Values estimated by a neural network for materials that may not exist (not first-principles results).

ML-r2SCAN and r2SCAN+rVV10 gives BaAg$_{2}$ZrTeS$_{3}$ (Cm) an ε$_{s}$ of 12.8. ML-r2SCAN and r2SCAN+rVV10 gives PdRu11O48 (C2) an ε$_{s}$ of 7.0. ML-r2SCAN predicts that BiZrNbO$_{6}$ (Pbam) has an ε$_{s}$ of 74. ML-r2SCAN predicts that LiBeF$_{3}$ (C2/c) has an ε$_{s}$ of 5.11. ML-r2SCAN and HSE06 predicts that Li$_{3}$Ta$_{3}$TeO$_{12}$ (P1) has an ε$_{s}$ of 33.2. ML-r2SCAN gives RbRhTeO6 (P312) an ε$_{s}$ of 9.6. ML-r2SCANh predicts that Th$_{3}$V$_{6}$Sn$_{4}$O$_{23}$ (P2) has an ε$_{s}$ of 20.8. ML-r2SCAN and r2SCAN+rVV10 predicts that Ni$_{2}$(SeO$_{3}$)$_{2}$(SeO$_{4}$) (Cmc2$_{1}$) has an ε$_{s}$ of 7.4. ML-r2SCAN predicts that Cs$_{2}$HgS$_{2}$ (I4/mmm) has an ε$_{s}$ of 6.29. ML-HSE06+D3 gives Sc$_{2}$SiAg$_{2}$S$_{6}$ (P1) an ε$_{s}$ of 12.9. ML-r2SCAN and r2SCAN+rVV10 gives C$_{21}$H$_{13}$BF$_{2}$N$_{2}$S (P$\bar{1}$) an ε$_{s}$ of 4.38. ML-r2SCAN and r2SCAN+rVV10 predicts that Ba$_{4}$Te$_{3}$S (R$\bar{3}$m) has an ε$_{s}$ of 12.0. ML-r2SCAN gives Bi$_{12}$WMo$_{3}$Te$_{2}$S$_{36}$ (P2$_{1}$) an ε$_{s}$ of 27.9. ML-r2SCAN and r2SCAN+rVV10 gives BAlSe3 (Cc) an ε$_{s}$ of 8.3. ML-r2SCANh predicts that CaLa2ZrO6 (R3) has an ε$_{s}$ of 21.6. ML-r2SCAN gives LiReO$_{4}$ (C2/m) an ε$_{s}$ of 5.55. ML-HSE06 predicts that Y$_{7}$Zr$_{7}$Al$_{2}$N$_{7}$O$_{17}$ (Cmmm) has an ε$_{s}$ of 24.6. ML-r2SCAN and HSE06 predicts that BaSrCu$_{2}$O$_{4}$ (Amm2) has an ε$_{s}$ of 12.6. ML-r2SCAN gives ZnGa9Cu2AsS12 (P21/c) an ε$_{s}$ of 9.1. ML-HSE06 gives HfTi3O8 (P2/c) an ε$_{s}$ of 40.8. ML-r2SCAN+U, with HSE06's ε∞ predicts that Ni3CoO6 (Pc) has an ε$_{s}$ of 14.2. ML-r2SCAN and r2SCAN+rVV10 predicts that Na$_{3}$NpV$_{2}$S$_{6}$ (C2/m) has an ε$_{s}$ of 14.0. ML-r2SCAN and r2SCAN+rVV10 predicts that Cs$_{2}$VSe$_{3}$ (Cmcm) has an ε$_{s}$ of 8.7. ML-r2SCAN and r2SCAN+rVV10 gives PbHfGe$_{4}$O$_{12}$ (C2/m) an ε$_{s}$ of 16.1. ML-r2SCAN gives ZrSnGe$_{2}$O$_{7}$ (C2) an ε$_{s}$ of 34.3. ML-r2SCAN predicts that SrMnSiO$_{5}$ (P$\bar{1}$) has an ε$_{s}$ of 14.5. ML-r2SCAN and r2SCAN+rVV10 gives BaLa22In7AgS45 (Cmc21) an ε$_{s}$ of 16.6. ML-r2SCAN+U, with HSE06's ε∞ predicts that Na4Mn2TiSnO8 (P-1) has an ε$_{s}$ of 18.0. ML-r2SCAN and r2SCAN+rVV10 predicts that CaAl$_{2}$Si$_{4}$Ge$_{2}$S$_{15}$ (C2) has an ε$_{s}$ of 9.0. ML-r2SCAN+U, with HSE06's ε∞ predicts that CdMn2I6 (P-31m) has an ε$_{s}$ of 9.0. ML-r2SCAN gives Nd$_{3}$Si$_{6}$N$_{11}$ (Amm2) an ε$_{s}$ of 14.1. ML-r2SCAN predicts that Nd$_{2}$Mo$_{2}$IClO$_{8}$ (P2$_{1}$/m) has an ε$_{s}$ of 11.6.